Formula & Method & Remark & ΔV$_{T}$ [V] \\
\hline
amorphous SiO$_{2}$/HfO$_{2}$ gate stack with 50% Ho–50% Tl oxide dipole layer & ML-DFT-r2SCAN & a learned potential made the glass; this method failed a lab check; the HfO2 is largely crystalline & -0.78 \\
amorphous SiO$_{2}$/HfO$_{2}$ gate stack with 75% Yb–25% Sn oxide dipole layer & ML-DFT-r2SCAN & a learned potential made the glass; this method failed a lab check; the HfO2 is largely crystalline & -0.20 \\
amorphous SiO2/HfO2 with an oxide layer of 75% Nd and 25% Al & ML-DFT-r2SCAN & a learned potential made the glass; this method failed a lab check; the HfO2 is largely crystalline & -0.46 \\
amorphous SiO2/HfO2 with an oxide layer of 75% Ga and 25% Pr & ML-DFT-r2SCAN & a learned potential made the glass; this method failed a lab check; the HfO2 is largely crystalline & -0.14 \\
GaO_x-inserted amorphous SiO$_{2}$/HfO$_{2}$ at a cation dose of 10.9×10¹⁴ cm⁻² & ML-DFT-r2SCAN & a learned potential made the glass; this method failed a lab check; the HfO2 is largely crystalline & 0.13 \\
amorphous SiO2/HfO2 with an oxide layer of 50% Sn and 50% Zr & ML-DFT-r2SCAN & a learned potential made the glass; this method failed a lab check; the HfO2 is largely crystalline & -0.10 \\
amorphous SiO$_{2}$/HfO$_{2}$ gate stack with 50% B–50% W oxide dipole layer & ML-DFT-r2SCAN & a learned potential made the glass; this method failed a lab check; the HfO2 is largely crystalline & -0.21 \\
amorphous SiO$_{2}$/HfO$_{2}$ gate stack with 75% Ba–25% Th oxide dipole layer & ML-DFT-r2SCAN & a learned potential made the glass; this method failed a lab check; the HfO2 is largely crystalline & -1.15 \\